Estimates, from a fitted model

For each compound: ML-estimated formation enthalpy [eV/at.]; ML-estimated thermal conductivity [W/(m K)]; ML-estimated volume per atom [Å³]; ML-estimated highest phonon frequency [cm-1]; ML-estimated bulk modulus [GPa]
In$_2$Mg is -0.13, 69, 23.8, 170, 42.9
AlF$_5$ is -2.60, 3.97, 12.37, 790, 18.9
Cu$_{0.06}$Zn$_{0.94}$Sb$_2$O$_6$ is -1.67, 18.7, 11.22, 820, 191
Al$_2$Ba$_5$F$_{31}$Sb$_3$ is -3.39, 1.20, 14.53, 690, 38.1
Be2Sr is 0.13, 26.1, 20.1, 550, 40.6
GaO$_9$V$_3$ is -2.28, 3.15, 14.23, 1000, 44.9
NO$_4$ is 0.02, 2.31, 13.73, 1900, 8.4
MgCuSn2 is -0.14, 50, 21.3, 230, 61